These calculated values have been blurred a little, so none is exact

approximate r2SCAN predicts that Na_i [+1] in HfO2 (Pca21) (polar orthorhombic) (remark: 2 of the search's elastic bands or relaxations gave no result, which could hide a lower path) has a kinetic barrier to long-range diffusion (along [0 0 1]) of 2.28 eV.
approximate HSE06 predicts that Hf substituting for Al with one N atom in place of a host O atom as its nearest neighbour in α-Al2O3 has a E(0/-1) − E_VBM of 7.7 eV.